Estimated by a model fitted to DFT

When vanadium in an interstitial position adjacent to Si replacing Hf in baddeleyite-type hafnium dioxide is calculated with ML-hybrid DFT (HSE06) (remark: shallow levels aren't counted), the (-/2-) defect level above the top of the valence band is 5.1 eV.
When the Na_i defect and an extra N atom between lattice sites side by side in hexagonal La2O3 is calculated with ML-HSE06 (remark: shallow levels aren't counted), the thermodynamic +4/+3 level above the valence band is 1.17 eV.
When the Be_Sn-Ti_Sn complex in rutile SnO2 is calculated with ML-predicted HSE06 (remark: shallow levels aren't counted), the ε(0/-1) referenced to the valence band edge is 1.17 eV.
We ran ML-HSE06 on Ag on W's site next to interstitial F in bulk 2H-WS2 (remark: shallow levels aren't counted) and found that its transition level above valence band (-1/-2) is 0.72 eV.